# ML estimates for known or invented materials

Calculations on bilayer GeP2S6 with ML-r²SCAN+rVV10 (remark: this method failed a lab check) yield a work of adhesion of 0.259 J/m^2.
Calculations on Mo2CH (P-3m1, No. 164) with ML-r²SCAN yield a bulk resistivity at room temperature of 16.3 μΩ·cm.
With ML-r²SCAN+U, we obtain for AgCoHP3O10 (C2, No. 5) an E_f of -1.93 eV per atom.
Calculations on a Nb3In/O-terminated diamond(001) Schottky contact with ML-r²SCAN yield a γ_int of -4.22 J/m^2.